A fitted model's guesses for materials that may not exist (not first-principles results):

ML-r²SCAN, quasi-harmonic to first order run on monoclinic FePd₈Al₂ (C2/m) finished: mean linear thermal expansion at 300 K by r2SCAN = 12.3 10⁻⁶/K
ML-r²SCAN, quasi-harmonic to first order run on YV2GaC2 (P63/mmc) finished: mean linear thermal expansion at 300 K by r2SCAN = 7.5 10⁻⁶/K